Estimated by a model fitted to DFT

Compound & Method & Work of separation [J/m²] \\
\hline
BiGaO$_{3}$ (010) grown on YTaO$_{4}$ (001) & ML-estimated r²SCAN+rVV10 & 0.41 \\
Ni$_{3}$Sn$_{4}$ (100) grown on Hf$_{2}$S (0001) & ML-estimated r²SCAN+rVV10 & 3.59 \\